Machine-learning estimates, not calculations

## TaSe₃(102̄) deposited on Pb(100)
ML-estimated r²SCAN+rVV10 results
work of separation per unit area: 0.67 J/m^2

## YCu₅(101̄0) deposited on cubic La(111)
ML-estimated r²SCAN+rVV10 results
work of separation per unit area: 2.5 J/m^2

## Pm-3m CoAl(110) on R32 Ni3Se2(01-12)
ML-estimated r²SCAN+rVV10 results
work of separation per unit area: 2.17 J/m^2

## rhombohedral LaAlO₃(011̄2) deposited on Ca₃Ti₂O₇(100)
ML-estimated r²SCAN+rVV10 results
work of separation per unit area: 1.24 J/m^2

## LaPt₂(100) deposited on Ru(101̄0)
ML-estimated r²SCAN+rVV10 results
work of separation per unit area: 3.7 J/m^2

## ErAs(100) deposited on OsP₂(101)
ML-estimated r²SCAN+rVV10 results
remark: this method failed a lab check: work of separation
work of separation per unit area: 2.03 J/m^2

## Ag₂ZnSiS₄(010) deposited on Li₃N(112̄0)
ML-estimated r²SCAN+rVV10 results
work of separation per unit area: 1.62 J/m^2

## WB₂(0001) deposited on WSe₂(0001)
ML-estimated r²SCAN+rVV10 results
remark: this method failed a lab check: work of separation
work of separation per unit area: 1.12 J/m^2

## AlB2-type YSi₂(101̄0) deposited on Cu₃TaS₄(110)
ML-estimated r²SCAN+rVV10 results
remark: this method failed a lab check: work of separation
work of separation per unit area: 0.85 J/m^2

## Ir₂Si(010) deposited on Cr₅B₃(101)
ML-estimated r²SCAN+rVV10 results
work of separation per unit area: 5.13 J/m^2

## P63/mmc Re(10-10) on P4/mbm YB4(100)
ML-estimated r²SCAN+rVV10 results
work of separation per unit area: 3.14 J/m^2

## Al(110) deposited on TiH₂(101)
ML-estimated r²SCAN+rVV10 results
work of separation per unit area: 1.58 J/m^2